# ML estimates

| compound | space group | theory | result |
|---|---|---|---|
| Cs2KTlBr6 | Fm-3m | ML-r2SCAN+rVV10 | estimated smallest direct gap including spin–orbit coupling (SOC) 1.85 eV |
| monoclinic Tl2MoS6 | P2/c, no. 13 | ML-HSE06 | estimated minimum direct energy gap 1.41 eV |